However they are worded, all statements below give machine-learned estimates of the named method's results, not calculations or measurements. Some random noise has been added.

Going by ML-estimated r2SCAN, the bulk-to-interface segregation energy for a single Sb atom replacing Si at the Ca/SiGe(110) interface (remark: an idealized interface) should be -1.1 eV.
This section concerns the Sc_i defect at the Si(111) face beneath a layer of Fe3Si (remark: an idealized interface), whose bulk-to-interface transfer energy (dopant energy at the best interface site minus that in the semiconductor) in ML-estimated r2SCAN is -2.5 eV.
The ML-estimated r2SCAN segregation energy (dopant energy at the best interface site minus that inside the semiconductor) for In on a host lattice site sitting between the amorphous Al0.6Ti0.4O1.7 film and the Si(001) surface (remark: an idealized interface; a learned potential made the glass) is -0.2 eV.
At the ML-estimated r2SCAN level, the interface segregation energy (lowest-energy interface site minus semiconductor bulk site) for a substitutional S atom at the plane of contact between amorphous HfO1.22N0.52 and SiGe(001) (remark: an idealized interface; a learned potential made the glass) is -1.8 eV.
The entry for a single Mo interstitial at the SiGe(110) face beneath a layer of Tm (remark: an idealized interface) records the ML-estimated r2SCAN dopant segregation energy as -2.3 eV.
At the ML-estimated r2SCAN level, the segregation energy per dopant atom for an interstitial Au atom where YGe (CrB type) meets SiGe(110) (remark: an idealized interface) is about -1.82 eV.
In this work, the segregation energy (final minus initial energy as the dopant leaves the semiconductor interior for the best interface site) for the Ir/Si(001) heterointerface hosting Bi on a host lattice site (remark: an idealized interface) at the ML-estimated r2SCAN level is about -1.5 eV.
When substitutional N on the Si site located at the Si(001)/amorphous HfSiO4 boundary (remark: an idealized interface; a learned potential made the glass) is treated with ML-estimated r2SCAN, the segregation energy (best interface site versus semiconductor bulk, negative values favour pile-up) is -1.5 eV.
When Co at an interstitial site at the Ni3Ge (Cu3Au type)/Si(110) interface (remark: an idealized interface) is treated with ML-estimated r2SCAN, the segregation energy per dopant atom is -2.3 eV.
For one Zr atom in an interstitial position located at the Si(001)/NbNi3 boundary (remark: an idealized interface), ML-estimated r2SCAN gives the segregation energy (minimum dopant energy over interface sites minus its energy within the semiconductor) as -2.63 eV.
The interface segregation energy (referenced to the dopant inside the semiconductor, negative if the best interface site attracts it) obtained with ML-estimated r2SCAN for an interstitial Cr atom at an interface site in the TaGe2/Si(110) stack (remark: an idealized interface) is -1.4 eV.
If ML-estimated r2SCAN is used for one Se atom in place of a host Si atom at the boundary between Si(111) and a film of Mo (remark: an idealized interface), the resulting segregation energy (best interface site versus semiconductor bulk, negative values favour pile-up) is -1.80 eV.
